Estimates for ideal, clean interfaces

crystal; method; remark; result
film of tetragonal Cu2CdGeSe4(001) on tetragonal Sr2ZnN2(001); estimated r²SCAN+rVV10; -; separation work 0.82 J m⁻²
film of trigonal SrMg2As2(0001) on rhombohedral SbI3(0001); estimated r²SCAN+rVV10; -; separation work 0.46 J m⁻²
film of rhombohedral InBO3(10-11) on rhombohedral ZnPtF6(01-12); estimated r²SCAN+rVV10; -; separation work 0.52 J m⁻²
film of orthorhombic Cu2SnTe3(010) on cubic Rb2PbCl6(110); estimated r²SCAN+rVV10; this method failed a lab check: work of separation; separation work 0.47 J m⁻²
film of hexagonal TiB2(10-12) on cubic Ti2C(100); estimated r²SCAN+rVV10; -; separation work 4.2 J m⁻²
film of cubic MgAl2O4(111) on orthorhombic Ca2SnO4(010); estimated r²SCAN+rVV10; -; separation work 2.88 J m⁻²
film of tetragonal LiOH(001) on rhombohedral BiI3(01-12); estimated r²SCAN+rVV10; -; separation work 0.19 J m⁻²
film of tetragonal Gd2BiO2(001) on cubic Co2FeAl(110); estimated r²SCAN+rVV10; -; separation work 2.83 J m⁻²
film of tetragonal Ta2Ni(211) on orthorhombic BaPd(010); estimated r²SCAN+rVV10; -; separation work 2.05 J m⁻²
P6/mmm TiB2(0001) on Pm-3m TiIr3(110); estimated r²SCAN+rVV10; -; separation work 6.59 J m⁻²
film of hexagonal Zr5Si3(10-11) on rhombohedral TlBiS2(10-14); estimated r²SCAN+rVV10; this method failed a lab check: work of separation; separation work 2.76 J m⁻²
Fm-3m CdF2(111) on P-3m1 BaMg2P2(0001); estimated r²SCAN+rVV10; -; separation work 1.04 J m⁻²
P63/mmc NiSb(10-10) on F-43m AlP(110); estimated r²SCAN+rVV10; this method failed a lab check: work of separation; separation work 0.84 J m⁻²
Fm-3m InTe(111) on Fm-3m Au(110); estimated r²SCAN+rVV10; -; separation work 1.71 J m⁻²
film of tetragonal Y2BiO2(101) on tetragonal Ir3Si(001); estimated r²SCAN+rVV10; -; separation work 2.29 J m⁻²
film of cubic Cu(111) on cubic CdO(100); estimated r²SCAN+rVV10; this method failed a lab check: work of separation; separation work 1.41 J m⁻²
C2/m Sr2Ru3O10(10-1) on F-43m GaP(110); estimated r²SCAN+rVV10; this method failed a lab check: work of separation; separation work 1.97 J m⁻²
P6/mmm NbB2(0001) on Fm-3m DyH2(111); estimated r²SCAN+rVV10; -; separation work 3.25 J m⁻²
film of orthorhombic NiB(010) on cubic Co2MnGe(100); estimated r²SCAN+rVV10; -; separation work 4.68 J m⁻²
film of hexagonal YGa2(0001) on cubic V3Si(111); estimated r²SCAN+rVV10; -; separation work 3.24 J m⁻²
Fm-3m Pd(100) on C2/m CoGe(110); estimated r²SCAN+rVV10; -; separation work 3.68 J m⁻²
Im-3m Nb(110) on Fm-3m YB12(110); estimated r²SCAN+rVV10; -; separation work 4.79 J m⁻²
film of tetragonal NbIr(101) on orthorhombic CrB(010); estimated r²SCAN+rVV10; -; separation work 5.23 J m⁻²
film of orthorhombic Na2PtO2(010) on tetragonal Ba3In2O6(001); estimated r²SCAN+rVV10; -; separation work 0.76 J m⁻²
I4/mmm Sr4As2O(001) on Ibam Ba2ZnAs2(010); estimated r²SCAN+rVV10; -; separation work 1.05 J m⁻²
Ni(001) on Al-ended Ta2AlC(0001) (211 MAX structure); estimated r²SCAN+rVV10; this method has passed no lab check, and failed one on pairs that react; ideal work of separation (W_sep) 4.63 J m⁻²
film of orthorhombic CuSbS2(001) on cubic TlBr(100); estimated r²SCAN+rVV10; -; separation work 0.33 J m⁻²
film of hexagonal Ti5Si3(10-11) on orthorhombic InS(010); estimated r²SCAN+rVV10; this method failed a lab check: work of separation; separation work 3.03 J m⁻²
Ir(111) in contact with CuAl2-type Mo2B(101); estimated r²SCAN+rVV10; this method has passed no lab check, and failed one on pairs that react; ideal work of separation (W_sep) 5.18 J m⁻²
film of tetragonal In(001) on tetragonal Mo2B(211); estimated r²SCAN+rVV10; -; separation work 2.58 J m⁻²
film of rhombohedral Sb2Te3(0001) on cubic CuCl(110); estimated r²SCAN+rVV10; -; separation work 0.28 J m⁻²
Fd-3m LaNi2(110) on I-42d CuInTe2(110); estimated r²SCAN+rVV10; this method failed a lab check: work of separation; separation work 1.91 J m⁻²